Machine-learning estimates, not calculations

* diamond cubic Si in Fd-3m, Se on Si's site next to interstitial Na: estimated hybrid DFT (HSE06) binding energy of the complex (positive means attraction) for neutral pair from neutral constituents 0.57 eV
* diamond-cubic germanium in #227, Bi-Cu pair (Bi$_\text{Ge}$–Cu$_\text{i}$): ML-estimated hybrid DFT (HSE06) binding energy of the complex (positive means attraction) for Bi$_\text{Ge}^{+}$ + Cu$_\text{i}^{+}$ + 2 e⁻ -> (Bi$_\text{Ge}$-Cu$_\text{i}$)$^{0}$ -0.04 eV
* baddeleyite (zirconium dioxide), In-K pair (In$_\text{Zr}$–K$_\text{Zr}$): estimated hybrid DFT (HSE06) binding energy of the complex (positive means attraction) for In$_\text{Zr}^{-}$ + K$_\text{Zr}^{-}$ -> (In$_\text{Zr}$-K$_\text{Zr}$)$^{2-}$ 0.57 eV
* 2H-tungsten diselenide in #194, vacancy-Co pair (V$_\text{W}$–Co$_\text{i}$): ML-estimated hybrid DFT (HSE06) binding energy of the complex (positive means attraction) for V$_\text{W}^{2-}$ + Co$_\text{i}^{+}$ -> (V$_\text{W}$-Co$_\text{i}$)$^{-}$ 1.5 eV
* cubic diamond (carbon), Sn-Mn pair (Sn$_\text{C}$–Mn$_\text{i}$): ML-estimated hybrid DFT (HSE06) binding energy of the complex (positive means attraction) for Sn$_\text{C}^{0}$ + Mn$_\text{i}^{+}$ -> (Sn$_\text{C}$-Mn$_\text{i}$)$^{+}$ 0.72 eV
* ZnTe in F-43m, Cu on Zn's site next to a vacancy of Te: ML-hybrid DFT (HSE06) binding energy of the complex (positive means attraction) for Cu$_\text{Zn}^{-}$ + V$_\text{Te}^{0}$ -> (Cu$_\text{Zn}$-V$_\text{Te}$)$^{-}$ 0.38 eV
* wurtzite aluminum nitride, N-site vacancy paired with the vanadium interstitial: ML-estimated hybrid DFT (HSE06) binding energy of the complex (positive means attraction) for V$_\text{N}^{0}$ + vanadium$_\text{i}^{+}$ -> (V$_\text{N}$-vanadium$_\text{i}$)$^{+}$ 2.38 eV
* zinc-blende gallium antimonide, Cl-Zn pair (Cl$_\text{Sb}$–Zn$_\text{Ga}$): surrogate hybrid DFT (HSE06) binding energy of the complex (positive means attraction) for Cl$_\text{Sb}^{0}$ + Zn$_\text{Ga}^{-}$ -> (Cl$_\text{Sb}$-Zn$_\text{Ga}$)$^{-}$ 0.43 eV
* α-SnO in P4/nmm, As on O's site next to a vacancy of Sn: estimated hybrid DFT (HSE06) binding energy of the complex (positive means attraction) for As$_\text{O}^{-}$ + V$_\text{Sn}^{2-}$ + h⁺ -> (As$_\text{O}$-V$_\text{Sn}$)$^{2-}$ 0.91 eV
* rutile tin dioxide, Cl-Si pair (Cl$_\text{O}$–Si$_\text{Sn}$): ML-predicted hybrid DFT (HSE06) binding energy of the complex (positive means attraction) for neutral pair from neutral constituents 0.57 eV
* Si2N2O in Cmc21, O on N's site next to interstitial Cr: estimated hybrid DFT (HSE06) binding energy of the complex (positive means attraction) for O$_\text{N}^{-}$ + Cr$_\text{i}^{0}$ -> (O$_\text{N}$-Cr$_\text{i}$)$^{-}$ 1.93 eV
* α-quartz SiO2 in P3221, Sn on Si's site next to interstitial Cr: estimated hybrid DFT (HSE06) binding energy of the complex (positive means attraction) for neutral pair from neutral constituents 1.58 eV
* wurtzite GaN in P63mc, P on N's site next to interstitial Mn: ML-predicted hybrid DFT (HSE06) binding energy of the complex (positive means attraction) for P$_\text{N}^{0}$ + Mn$_\text{i}^{+}$ -> (P$_\text{N}$-Mn$_\text{i}$)$^{+}$ 0.38 eV
* tetragonal STO, N-Ta pair (N$_\text{O}$–Ta$_\text{Ti}$): estimated hybrid DFT (HSE06) binding energy of the complex (positive means attraction) for N$_\text{O}^{5+}$ + Ta$_\text{Ti}^{+}$ -> (N$_\text{O}$-Ta$_\text{Ti}$)$^{6+}$ -0.18 eV
* 3C-silicon carbide, O-Li pair (O$_\text{C}$–Li$_\text{i}$): ML-hybrid DFT (HSE06) binding energy of the complex (positive means attraction) for neutral pair from neutral constituents 0.88 eV
* InGaZnO4 in P2/m, Ca on In's site next to Ta on Zn's site, an ordered alloy: ML-hybrid DFT (HSE06) binding energy of the complex (positive means attraction) for neutral pair from neutral constituents 3 eV
* wurtzite zinc oxide in #186, Cl-Li pair (Cl$_\text{O}$–Li$_\text{i}$): surrogate hybrid DFT (HSE06) binding energy of the complex (positive means attraction) for Cl$_\text{O}^{+}$ + Li$_\text{i}^{+}$ -> (Cl$_\text{O}$-Li$_\text{i}$)$^{2+}$ -0.43 eV
* 2H-MoS2 in P63/mmc, O on S's site next to Se on S's site: estimated hybrid DFT (HSE06) binding energy of the complex (positive means attraction) for Fermi energy at the valence band edge 0.01 eV
* ZB gallium arsenide, Hf-F pair (Hf$_\text{Ga}$–F$_\text{i}$): ML-predicted hybrid DFT (HSE06) binding energy of the complex (positive means attraction) for neutral pair from neutral constituents 1.92 eV
* anatase titanium dioxide, Ge-Ge pair (Ge$_\text{Ti}$–Ge$_\text{Ti}$): ML-hybrid DFT (HSE06) binding energy of the complex (positive means attraction) for neutral pair from neutral constituents 0.07 eV
* bixbyite In2O3 in Ia-3, Mo on In's site next to interstitial Co: ML-predicted hybrid DFT (HSE06) binding energy of the complex (positive means attraction) for Fermi level at the host's own trapped hole's level -2.69 eV
* θ-aluminum oxide in #12, Be-C pair (Be$_\text{Al}$–C$_\text{O}$): ML-predicted hybrid DFT (HSE06) binding energy of the complex (positive means attraction) for Be$_\text{Al}^{+}$ + C$_\text{O}^{4+}$ -> (Be$_\text{Al}$-C$_\text{O}$)$^{5+}$ 3.93 eV
* HfO2 in Pca21, Lu on Hf's site next to a vacancy of Hf: ML-estimated hybrid DFT (HSE06) binding energy of the complex (positive means attraction) for Lu$_\text{Hf}^{-}$ + V$_\text{Hf}^{4-}$ -> (Lu$_\text{Hf}$-V$_\text{Hf}$)$^{5-}$ -0.48 eV
* HZO in #7, La-S pair (La$_\text{Hf}$–S$_\text{O}$), alloy in an ordered configuration: ML-estimated hybrid DFT (HSE06) binding energy of the complex (positive means attraction) for La$_\text{Hf}^{-}$ + S$_\text{O}^{0}$ -> (La$_\text{Hf}$-S$_\text{O}$)$^{-}$ 0.24 eV